Predictions of a model fitted to DFT for real and hypothetical materials (not simulated directly)

I4/mcm Ta2Ni(110) on Cmcm BaPd(010) by ML-r²SCAN+rVV10 -> contact potential 1.86 eV